Estimated by a model fitted to DFT

Compound & Space group & System & Functional & Result \\
\hline
wurtzite GaN & P63mc & F on N's site next to interstitial N & ML-predicted HSE06 & binding energy of the pair in charge state +1 3.03 eV \\
4H-SiC & P63mc & copper interstitial beside interstitial cobalt & ML-estimated HSE06 & pair binding energy at total charge +3 -0.63 eV \\
HfZrO4 & Pc & Be on Zr's site next to In on Zr's site, an ordered alloy & surrogate HSE06 & pair binding energy at total charge 0 1.03 eV \\
silicon & - & Zn at a site normally held by Si with the Ag_Si substitutional defect as its nearest neighbour & surrogate HSE06 & E_B (neutral) 1.8 eV \\
β-Ga2O3 & C2/m & Br_O substitutional defect immediately neighbouring an extra Li atom between lattice sites & ML-estimated HSE06 & binding energy, neutral complex from neutral partners -0.32 eV \\
α-quartz SiO2 & - & complex of P at an O site and a P_Si substitution & ML-predicted HSE06 & binding energy (positive if they attract) (P_O(+1) + P_Si(+1) → P_O–P_Si(+2)) -0.23 eV \\
bixbyite In2O3 & - & copper in place of one indium atom beside a carbon atom occupying an oxygen site & ML-HSE06 & pair binding energy at total charge +2 4.08 eV \\
monoclinic HfO2 & - & interstitial Cu directly beside O at an interstitial site & surrogate HSE06 & binding energy of the pair in charge state -3 0.13 eV \\
zircon, ZrSiO4 & - & F atom at an interstitial site beside Ni substituting for Si & ML-estimated HSE06 & pair binding energy (Ni_Si(0) + F_i(0) → Ni_Si–F_i(0)) 1.19 eV \\
alpha-Al2O3 & R-3c & complex of substitutional Fe on the Al sublattice and an extra, interstitial Ni atom & surrogate HSE06 & binding energy (positive if they attract) (between neutral defects) 1.51 eV \\
zinc-blende GaAs & F-43m & yttrium in place of one gallium atom next to a hydrogen atom at an interstitial site & ML-predicted HSE06 & binding energy for E_F pinned at mid-gap 0.3 eV \\
crystalline InGaZnO4, with Ga and Zn ordered in rows & - & nearest-neighbour configuration of an interstitial Mn atom and one Ag atom in place of a host In atom & estimated HSE06 & binding energy (positive if they attract) (Ag_In(-1) + Mn_i(+3) → Ag_In–Mn_i(+2)) 2.86 eV \\